Estimates for ideal, clean interfaces

- GdSb (100) (Fm3̄m) on a TiSe₂ (0001) (P3̄m1) substrate: ML-r²SCAN+rVV10 work of separation 1.22 J/m²
- Co₂AlSi₂ (0001) (P3̄m1) on a Gd₂BiO₂ (001) (I4/mmm) substrate: ML-r²SCAN+rVV10 work of separation 2.43 J/m²
- R-3m Ba2NF(01-12) on Cmcm AgCuS(100): ML-r²SCAN+rVV10 work of separation 0.73 J/m²
- I4/mmm Pt2Si(100) on Fm-3m PtIn2(111): ML-r²SCAN+rVV10 work of separation 2.1 J/m²
- Ni(001) on Si2N2O(010) (sinoite structure): ML-r²SCAN+rVV10 (remark: this method failed its lab check) work of separation 2.63 J/m²
- P63/mcm Sc5Si3(10-10) on P63/mmc Ti2GaN(0001): ML-r²SCAN+rVV10 work of separation 3.91 J/m²
- Tm (0001) (P6₃/mmc) on a RbSmS₂ (0001) (R3̄m) substrate: ML-r²SCAN+rVV10 (remark: this method failed a lab check: work of separation) work of separation 0.31 J/m²
- Pnma Pt3Ge2(001) on P4/mmm MnPt(110): ML-r²SCAN+rVV10 work of separation 2.72 J/m²
- TmTl (111) (Pm3̄m) on a PtTe (0001) (R3̄m) substrate: ML-r²SCAN+rVV10 work of separation 1.86 J/m²
- Fm-3m Al(100) on Pnnm OsP2(101): ML-r²SCAN+rVV10 (remark: this method failed a lab check: work of separation) work of separation 2.53 J/m²
- Ti₂N (110) (P4₂/mnm) on a Nb₃Si₂ (110) (P4/mbm) substrate: ML-r²SCAN+rVV10 work of separation 4.65 J/m²
- HfN (100) (Fm3̄m) on a LiC (101) (Immm) substrate: ML-r²SCAN+rVV10 (remark: this method failed a lab check: work of separation) work of separation 1.38 J/m²
- ZrGe₂ (010) (Cmcm) on a Pb₂OClF (010) (Cmme) substrate: ML-r²SCAN+rVV10 (remark: this method failed a lab check: work of separation) work of separation 0.89 J/m²
- WP₂ (021) (Cmc2₁) on a TaB₂ (101̄2) (P6/mmm) substrate: ML-r²SCAN+rVV10 work of separation 2.88 J/m²
- P6422 TaSi2(10-10) on C2/m NbAs2(001): ML-r²SCAN+rVV10 work of separation 3.72 J/m²
- Nb₂₁S₈ (100) (I4/m) on a PdSi (101) (Pnma) substrate: ML-r²SCAN+rVV10 work of separation 2.94 J/m²
- HfSi₂ (010) (Cmcm) on a K₂S (111) (Fm3̄m) substrate: ML-r²SCAN+rVV10 (remark: this method failed a lab check: work of separation) work of separation 0.33 J/m²
- BaTe (100) (Fm3̄m) on a CaPtO₃ (110) (Cmcm) substrate: ML-r²SCAN+rVV10 work of separation 1.36 J/m²
- Ta₂Ni (211) (I4/mcm) on a RbHoSe₂ (101̄4) (R3̄m) substrate: ML-r²SCAN+rVV10 (remark: this method failed a lab check: work of separation) work of separation 1.57 J/m²
- ScAlN₂ (010) (Pmc2₁) [wurtzite (10-10)] on a SrZn₂As₂ (101̄1) (P3̄m1) substrate: ML-r²SCAN+rVV10 work of separation 1.38 J/m²
- NbN (101̄0) (P6̄m2) on a SrZnO₂ (101) (Pnma) substrate: ML-r²SCAN+rVV10 (remark: this method failed a lab check: work of separation) work of separation 1.26 J/m²
- MgGeP₂ (110) (I4̄2d) on a Nd₂O₃ (0001) (P3̄m1) substrate: ML-r²SCAN+rVV10 work of separation 1.04 J/m²
- MgPd (111) (Pm3̄m) on a Pt₂Si (100) (I4/mmm) substrate: ML-r²SCAN+rVV10 work of separation 3.13 J/m²
- Pm-3m NbRh3(111) on Pnma YFeO3(110): ML-r²SCAN+rVV10 (remark: this method failed a lab check: work of separation) work of separation 2.46 J/m²
- Fm-3m Au(100) on Cmcm ScSi(010): ML-r²SCAN+rVV10 work of separation 2.76 J/m²
- PtGe₂ (010) (Pnnm) on a ZrO₂ (001) (P4₂/nmc) substrate: ML-r²SCAN+rVV10 (remark: this method failed a lab check: work of separation) work of separation 0.85 J/m²
- CuS (0001) (P6₃/mmc) on a Hf₂S (0001) (P6₃/mmc) substrate: ML-r²SCAN+rVV10 work of separation 5.17 J/m²
- Pt₃Si (111̄) (C2/m) on a SrHg (100) (Pm3̄m) substrate: ML-r²SCAN+rVV10 work of separation 2.7 J/m²
- YPd₃ (111) (Pm3̄m) on a Hf₂Te (100) (C2/m) substrate: ML-r²SCAN+rVV10 work of separation 2.36 J/m²
- Li (110) (Im3̄m) on an OsSi (110) (P2₁3) substrate: ML-r²SCAN+rVV10 (remark: this method failed a lab check: work of separation) work of separation 2.66 J/m²
- Cr (100) (Im3̄m) on a ZrB₂ (101̄1) (P6/mmm) substrate: ML-r²SCAN+rVV10 work of separation 3.82 J/m²
- Pt₂Te₃ (0001) (R3̄m) on an Al₅C₃N (0001) (P6₃/mmc) substrate: ML-r²SCAN+rVV10 (remark: this method failed a lab check: work of separation) work of separation 0.43 J/m²